Surrogate-model predictions

formula, theory, remark, work of separation [J/m²]
tetragonal V₅Si₃ (100) deposited on marcasite-type OsSb₂ (110), ML-predicted r²SCAN+rVV10, this method failed a lab check: work of separation, 2.99
orthorhombic FeSe₂ (001) deposited on β-KBiS₂ (112̄0), ML-predicted r²SCAN+rVV10, -, 0.5
interface between Li (110) and MgTiO₃ (101̄4), ML-predicted r²SCAN+rVV10, this method failed a lab check: a work of adhesion's change between two substrates, 1.29
orthorhombic Cs₂S₃ (010) deposited on rhombohedral NaYS₂ (101̄4), ML-predicted r²SCAN+rVV10, -, 0.52
tetragonal Ca₄As₂O (103) deposited on tetragonal HgCdTe₂ (100) [zincblende (110)], ML-predicted r²SCAN+rVV10, -, 1.03
413 MAX phase AlTi₄N₃ (0001) deposited on rhombohedral CaSnF₆ (112̄0), ML-predicted r²SCAN+rVV10, this method failed a lab check: work of separation, 3.1
cubic PbTe (110) deposited on tetragonal CuGaSe₂ (110), ML-predicted r²SCAN+rVV10, -, 0.48
hexagonal PbI₂ (0001) deposited on cubic ZnS (110), ML-predicted r²SCAN+rVV10, -, 0.21
tetragonal Th₂N₂Te (103) deposited on tetragonal FeGa₃ (101), ML-predicted r²SCAN+rVV10, -, 1.44
Im-3m Fe(110) on R-3 Y6WO12(01-12), ML-predicted r²SCAN+rVV10, this method failed a lab check: work of separation, 1.21
I4/mmm In(101) on P63/mmc CuAlO2(11-20), ML-predicted r²SCAN+rVV10, this method failed a lab check: work of separation, 0.71
Cu(001) on GeO2(110) (rutile structure), ML-predicted r²SCAN+rVV10, this method failed a lab check: a work of adhesion's change between two substrates, 1.48
tetragonal Pt₃Ge (101) deposited on trigonal BaMg₂Bi₂ (0001), ML-predicted r²SCAN+rVV10, this method failed a lab check: work of separation, 1.89
pyrochlore Gd₂Ti₂O₇ (100) deposited on rhombohedral MgPdF₆ (011̄2), ML-predicted r²SCAN+rVV10, -, 1.49
cementite-type Cr₃C (001) deposited on cubic Cs₂GeF₆ (111), ML-predicted r²SCAN+rVV10, this method failed a lab check: work of separation, 0.62
defect chalcopyrite ZnIn₂Se₄ (100) deposited on orthorhombic Sr₂Nb₂O₇ (010), ML-predicted r²SCAN+rVV10, -, 0.21